Estimates from a network trained on simulations for possibly hypothetical materials:

We ran ML-r2SCAN with HSE06 band edges on InGaP$_2$(110) with a CrB overlayer (remark: this method failed a lab check) and found that its electron barrier is 0.7 eV.
When α-Ga$_2$O$_3$(11$\bar{2}$0) with a VSi$_2$ overlayer is calculated with ML-r2SCAN with HSE06 band edges (remark: this method failed a lab check), the electron barrier is 0.3 eV.
We ran ML-r2SCAN with HSE06 band edges on O-terminated diamond(100) with a TiAl overlayer (remark: this method failed a lab check) and found that its electron barrier is 3.0 eV.
When LaH2 on InP(110) is calculated with ML-r2SCAN with HSE06 band edges (remark: this method failed a lab check), the electron barrier is 0.1 eV.
We ran ML-r2SCAN with HSE06 band edges on Ga$_2$AsSb(001) with a La$_2$Sn$_5$ overlayer (remark: this method failed a lab check) and found that its electron barrier is -0.1 eV.
When Ge(110) with a MgY overlayer is calculated with ML-r2SCAN with HSE06 band edges (remark: this method failed a lab check), the electron barrier is 0.6 eV.
When InGaAs$_2$(110) with a LaPt$_2$ overlayer is calculated with ML-r2SCAN with HSE06 band edges (remark: this method failed a lab check), the electron barrier is -0.1 eV.
We ran ML-r2SCAN with HSE06 band edges on ZnO(0001) with a V$_3$Sn overlayer (remark: this method failed a lab check) and found that its electron barrier is -0.7 eV.